Estimated by a model fitted to DFT

Calculations on Ca on Hf's site next to interstitial Be in HfO2 in Pca21 with estimated HSE06 yield a binding energy E_b for neutral defects (positive if bound) of 7.59 eV.
Calculations on an arsenic–fluorine defect pair (AsSn–FO) in rutile stannic oxide in P42/mnm with ML-predicted HSE06 yield a binding energy E_b for n-type limit, E_F = E_c (positive if bound) of 1.07 eV.
Calculations on an aluminum–barium defect pair (AlZr–BaZr) in m-zirconium dioxide with surrogate HSE06 yield a binding energy E_b for Al_Zr⁻¹ + Ba_Zr⁻² -> (Al_Zr-Ba_Zr)⁻³ (positive if bound) of 0.57 eV.
Calculations on an iron–hydrogen defect pair (Fe_La–H_i) in rhombohedral LAO with ML-HSE06 yield a binding energy E_b for Fe_La⁰ + H_i⁺¹ -> (Fe_La-H_i)⁺¹ (positive if bound) of 0.74 eV.
Calculations on a nitrogen–titanium defect pair (NSi–TiSi) in β-silicon nitride with ML-predicted HSE06 yield a binding energy E_b for N_Si⁰ + Ti_Si⁰ -> (N_Si-Ti_Si)⁰ (positive if bound) of 0.63 eV.
Calculations on a silver–vacancy defect pair (AgC–VC) in 4H-silicon carbide with estimated HSE06 yield a binding energy E_b for Ag_C⁻¹ + v_C⁺² -> (Ag_C-v_C)⁺¹ (positive if bound) of 3.48 eV.
Calculations on Zr on Hf's site next to a vacancy of Si in HfSiO4 in I41/amd with ML-estimated HSE06 yield a binding energy E_b for neutral defects (positive if bound) of 0.25 eV.
With ML-estimated HSE06, we obtain for an arsenic–titanium defect pair (AsB–TiB) in hexagonal boron nitride a binding energy E_b for neutral defects (positive if bound) of 0.76 eV.
With ML-predicted HSE06, we obtain for a molybdenum–sodium defect pair (MoGa–NaGa) in beta-gallium(III) oxide in C2/m a binding energy E_b for Mo_Ga⁺¹ + Na_Ga⁻² -> (Mo_Ga-Na_Ga)⁻¹ (positive if bound) of 1.01 eV.
Calculations on a tin–tantalum defect pair (SnAl–TaAl) in α-aluminum oxide with surrogate HSE06 yield a binding energy E_b for Sn_Al⁻¹ + Ta_Al⁻² -> (Sn_Al-Ta_Al)⁻³ (positive if bound) of 0.72 eV.
Calculations on a cadmium–lanthanum defect pair (CdGa–LaGa) in zinc-blende gallium(III) arsenide with surrogate HSE06 yield a binding energy E_b for neutral defects (positive if bound) of 0.11 eV.
Calculations on a silver–carbon defect pair (AgGa–CN) in wurtzite gallium(III) nitride with surrogate HSE06 yield a binding energy E_b for Ag_Ga⁰ + C_N⁻¹ -> (Ag_Ga-C_N)⁻¹ (positive if bound) of 0.89 eV.
With estimated HSE06, we obtain for Ag on Zn's site next to Si on Zn's site in InGaZnO4 in P2/m (an ordered alloy) a binding energy E_b for n-type limit, E_F = E_c (positive if bound) of 0.87 eV.
With ML-predicted HSE06, we obtain for a zinc–iron defect pair (Zn_Si–Fe_i) in diamond cubic silicon in Fd-3m a binding energy E_b for neutral defects (positive if bound) of 1.72 eV.
Calculations on a tin–oxygen defect pair (Sn_C–O_i) in diamond (carbon) with ML-HSE06 yield a binding energy E_b for neutral defects (positive if bound) of 0.55 eV.
With ML-estimated HSE06, we obtain for Ba on La's site next to O on La's site in hexagonal La2O3 in P-3m1 a binding energy E_b for Ba_La⁻¹ + O_La⁺² -> (Ba_La-O_La)⁺¹ (positive if bound) of 0.84 eV.
With estimated HSE06, we obtain for Te on O's site next to a vacancy of O in wurtzite ZnO in P63mc a binding energy E_b for n-type limit, E_F = E_c (positive if bound) of 0.57 eV.
Calculations on a lutetium–cobalt defect pair (Lu_Zr–Co_i) in HZO in Pc (ordered alloy) with ML-HSE06 yield a binding energy E_b for neutral defects (positive if bound) of 3.93 eV.
Calculations on a gallium–zinc defect pair (GaGe–ZnGe) in diamond-cubic germanium with ML-HSE06 yield a binding energy E_b for Ga_Ge⁻¹ + Zn_Ge⁻² + 2 h⁺ -> (Ga_Ge-Zn_Ge)⁻¹ (positive if bound) of -0.11 eV.